Neural-network predictions for materials that may not exist (not first-principles results).

Calculations on the (110) surface of LaAgTh2 (space group P4/mmm) with ML-r²SCAN yield a workfunction of 3.06 eV.

With ML-r²SCAN, we obtain for the (101) surface of SrIrPtSn2 (space group P4/nmm) a workfunction of 3.18 eV.

Calculations on a BaNi2Si2(001) slab (space group I4/mmm) with ML-r²SCAN yield a workfunction of 1.35 eV.

Calculations on a W7Se(103) slab (space group I4/m) with ML-r²SCAN yield a workfunction of 4.23 eV.

Calculations on a La6Si2Sb(100) slab (space group Immm) with ML-r2SCAN+D4 yield a workfunction of 2.63 eV.

With ML-r2SCAN+rVV10, we obtain for a VPt3(021) slab (space group Pmmn) a workfunction of 5.19 eV.

Calculations on the (001) surface of In2AgSe (space group I41/amd) with ML-r2SCAN+rVV10 yield a workfunction of 4.11 eV.

Calculations on the (110) surface of Rb2MnSe3 (space group Cmcm) with ML-r²SCAN yield a workfunction of 3.71 eV.

Calculations on a Co2Ta2C3(31-1) slab (space group C2/m) with ML-r²SCAN yield a workfunction of 4.16 eV.

With ML-r²SCAN, we obtain for an YMg3Ag2(10-10) slab (space group P6_3/mmc) a workfunction of 3.52 eV.

Calculations on the (11-20) surface of ZrOs2 (space group P63/mmc) with ML-r²SCAN yield a workfunction of 4.39 eV.

Calculations on a Hf2ScN(110) slab (space group Cmmm) with ML-r²SCAN yield a workfunction of 3.50 eV.